# Approximate values from a learned model for real and hypothetical materials (not simulated directly)

Task: estimate the ML-DFT (r2SCAN) result for In₃Sb₂Te(114) surface in Immm.
Answer: WF 4.4 eV

Task: estimate the ML-r2SCAN with HSE06 band edges result for a N monovacancy in ZnAl₂SiN₄ in Imma (remark: further charges may be stable).
Answer: (-/0) acceptor level above the valence band 4.2 eV